Estimates for ideal, clean interfaces

According to surrogate r2SCAN+rVV10, rhombohedral RbTbSe$_{2}$ (0001) covered by cubic YAg (110) (remark: this method failed a lab check: work of separation) has a work of separation per unit area of 0.3 J m⁻². According to surrogate r2SCAN+rVV10, tetragonal Hf$_{2}$Ge (211) covered by hexagonal lutetium (0001) has a work of separation per unit area of 3 J m⁻². According to surrogate r2SCAN+rVV10, cubic calcium (100) covered by orthorhombic hafnium monosilicide (110) has a work of separation per unit area of 1.6 J m⁻². At the surrogate r2SCAN+rVV10 level, orthorhombic CaAg (010) covered by hexagonal dysprosium (0001) shows a work of separation per unit area of 1.5 J m⁻². According to surrogate r2SCAN+rVV10, hexagonal lutetium (10$\bar{1}$0) covered by orthorhombic hafnium disilicide (021) has a work of separation per unit area of 3.6 J m⁻². According to surrogate r2SCAN+rVV10, Pd(111) on TiO2(001) (brookite structure) (remark: this method failed a lab check: a work of adhesion's change between two substrates) has an interface separation energy of 1.2 J m⁻². According to surrogate r2SCAN+rVV10, Pm-3m NiAl(110) on Fd-3m LaNi2(100) has a work of separation per unit area of 2.9 J m⁻². According to surrogate r2SCAN+rVV10, P6/mmm VB2(10-12) on P213 FeSi(110) (remark: this method failed a lab check: work of separation) has a work of separation per unit area of 4.7 J m⁻². At the surrogate r2SCAN+rVV10 level, cubic palladium (100) covered by cubic Ir$_{3}$Ge$_{7}$ (110) shows a work of separation per unit area of 3.7 J m⁻². At the surrogate r2SCAN+rVV10 level, Pmc21 ScAlN2(110) [wurtzite (10-10)] on P-4m2 InGaAs2(112) [zincblende (110)] shows a work of separation per unit area of 1.1 J m⁻². At the surrogate r2SCAN+rVV10 level, F-43m BeS(110) on I-42m NiSi3P4(102) shows a work of separation per unit area of 0.3 J m⁻². According to surrogate r2SCAN+rVV10, Fm-3m Pt(111) on Cmc21 Al4CO4(110) (remark: this method failed a lab check: work of separation) has a work of separation per unit area of 1.1 J m⁻². According to surrogate r2SCAN+rVV10, orthorhombic calcium orthostannate (101) covered by hexagonal Hf$_{5}$Si$_{3}$ (10$\bar{1}$0) (remark: this method failed a lab check: work of separation) has a work of separation per unit area of 2.3 J m⁻². At the surrogate r2SCAN+rVV10 level, orthorhombic gadolinium aluminate (001) covered by orthorhombic Ir$_{2}$Si (010) (remark: this method failed a lab check: work of separation) shows a work of separation per unit area of 1.8 J m⁻². At the surrogate r2SCAN+rVV10 level, P-31m CaSb2O6(10-12) on I41/a CaZnF4(001) shows a work of separation per unit area of 1.3 J m⁻². According to surrogate r2SCAN+rVV10, tetragonal HfSiS (001) covered by hexagonal LiPd (10$\bar{1}$1) has a work of separation per unit area of 1.3 J m⁻². At the surrogate r2SCAN+rVV10 level, cubic strontium fluoride (110) covered by rhombohedral RbLaO$_{2}$ (10$\bar{1}$4) shows a work of separation per unit area of 0.9 J m⁻². At the surrogate r2SCAN+rVV10 level, P63/mmc Ru(10-10) on Pna21 BiInO3(100) (remark: this method failed a lab check: work of separation) shows a work of separation per unit area of 2.2 J m⁻². At the surrogate r2SCAN+rVV10 level, tetragonal Si$_{3}$Ge (110) [diamond structure (100)] covered by tetragonal MnGa (001) (remark: this method failed a lab check: work of separation) shows a work of separation per unit area of 3.2 J m⁻². At the surrogate r2SCAN+rVV10 level, P4/nmm ZrS(001) on Fd-3m YPt2(110) shows a work of separation per unit area of 1.6 J m⁻². According to surrogate r2SCAN+rVV10, tetragonal TaRu (101) covered by tungsten (110) (Pm$\bar{3}$n) has a work of separation per unit area of 5.2 J m⁻². At the surrogate r2SCAN+rVV10 level, tetragonal magnesium antimonate (001) covered by tetragonal calcium hydride iodide (001) shows a work of separation per unit area of 0.3 J m⁻². According to surrogate r2SCAN+rVV10, Pnma SrCaGe(100) on P-31m Li2ZrF6(10-10) has a work of separation per unit area of 0.5 J m⁻². At the surrogate r2SCAN+rVV10 level, the silicon carbide (110) (zinc blende type)/chromium (110) interface (remark: this method failed its lab check) shows an interface separation energy of 3.8 J m⁻².